ML-r2SCAN+rVV10 with HSE06 band edges gives NaCl(110) deposited on RbHoSe2(10-14) (remark: 4f levels left out) a barrier height for holes going from NaCl to RbHoSe2 of -3.1 eV.